Machine-learning estimates, not calculations

PrB6(111) deposited on LaNi2(111)
functional: ML-predicted r2SCAN+rVV10
work of separation W_sep: 2.3 J m-2

ZrRh3(100) deposited on CoSi2(111)
functional: ML-predicted r2SCAN+rVV10
work of separation W_sep: 4.5 J m-2